Throughout this document, values are a machine-learned model's estimates of what the named functional would produce, not calculations or measurements. Some random noise has been added.

We consider a pair made of Cu substituting for Ga and Al at an interstitial site in zinc blende GaSb (F4̄3m), for which the ML-predicted HSE06 complex binding energy (energy cost of separating the pair) for neutral pair from neutral constituents is 1.6 eV.
If ML-predicted HSE06 is used for a vacancy whose nearest neighbours include one Sb and one Al in diamond cubic silicon (Fd-3m), the resulting full dissociation energy (cost of separating the cluster into a vacancy and individual dopants, all neutral) is about 3.3 eV.
The table lists the ML-predicted r2SCAN relaxed work of separation (impurity left on the energetically preferred surface) for the interface between Mo(110) and Mo-terminated SrMoO3(001) containing 9.6 Zr atoms per square nanometre (remark: not checked against measurements) as 3.0 J m⁻².
Property: interfacial work of separation; system: Ta(110) in contact with MgO(001) across an interface containing 5.7 atoms/nm² of Cr (remark: not checked against measurements); ML-predicted r2SCAN value: 1.28 J m⁻².
What does ML-predicted r2SCAN give for the segregation energy (energy change on moving the dopant from inside the semiconductor to its most stable interface site) of the Te-on-Si substitution where Y3Ge5 meets Si(111) (remark: an idealized interface)? -1.6 eV.
